Neural-network predictions for materials that may not exist:

At the ML-r²SCAN level, Ce₂MgSi₂ (R3̄m) shows an energy of formation of -0.6 eV per atom.
At the ML-GW (G0W0@r2SCAN) level, HgZnSi₂P₄ (I4̄) shows an estimated band gap of 2.2 eV.
At the ML-r2SCAN+rVV10 level, Rb₂ZnSnS₄ (P1̄) shows an estimated band gap of 2.7 eV.
At the ML-r2SCAN+rVV10 level, Pmn21 Cu2HgSiSe4(010) on P63/mmc MnTe(0001) (remark: this method failed a lab check) shows a work of separation of 0.3 J/m².
At the ML-r²SCAN level, V₄Co₂Pt₂Rh (Imm2) shows a shear modulus of 98 GPa.
At the ML-r2SCAN with HSE06 band edges level, c-BN (001) contacted by PdZn (remark: this method failed a lab check) shows an electron barrier of 3.3 eV.
According to ML-r²SCAN, NpNi2Si2 (Cmcm) has a plasma frequency of 2.5 eV.
At the ML model of the study of a defect (r2SCAN, against HSE06's band edges, with one trapped carrier's self-interaction removed) level, the sodium interstitial in Hf₂B₂O₇ (Pnma) (remark: further charges may be stable) shows a defect's formation energy in mid-gap, under the growth that favours it of 1.8 eV.
According to ML-HSE, CsAgPuS₃ (Cmcm) has an electronic permittivity of 5.9.
According to ML-r2SCAN+U, RhPO₄ (Cmcm) (temperature: 300 K) has an isotopically pure lattice thermal conductivity of 32 W/(m K).
According to ML-r²SCAN, Mg2SnTe8Os3Pt9 (P63/mmc) has a bulk modulus of 133 GPa.
At the ML-r2SCAN+U level, K₉Co₇O₁₆ (P6₃22) (temperature: 300 K) shows an isotopically pure lattice thermal conductivity of 1.5 W/(m K).